Properties predicted by machine learning for known or invented materials (not first-principles results).

Crystal	Symmetry	Case	Functional	Remark	Result
tetragonal Sn5Be3Ca2Ba5	P-4m2	-	ML-r²SCAN	-	formation energy -0.5 eV atom⁻¹
Cd (0001)/fluorite-structured SrF2 (111) stack	-	-	ML-r2SCAN+rVV10	this method failed a lab check	ideal work of separation 0.4 J m-2
cubic Rh2IrCo4Ca(4 1 1) surface	P-43m	-	ML-r2SCAN+rVV10	-	work function Φ 3.8 eV
orthorhombic CoMgBO4	Pnma	Mg hopping between interstitial positions, ion charge: 1, path: the easiest	ML-HSE06 on a learned potential's paths	-	diffusion barrier 0.8 eV
orthorhombic W8AlY7O32	Fmmm	-	ML-HSE06	-	predicted band gap Eg 1.3 eV
trigonal Th2PtN2	P-3m1	-	ML-r²SCAN	-	hole effective mass 0.6 m_e
monoclinic Si6H4CsNO3	P21/c	F(O) center	ML-r2SCAN+rVV10 with HSE06 band edges	further charges may be stable	trap level Et − Ev (+/0) 2.2 eV
cubic TaN (100) on YNiBi (110)	-	-	ML-r2SCAN+rVV10	this method failed a lab check	ideal work of separation 1.8 J m-2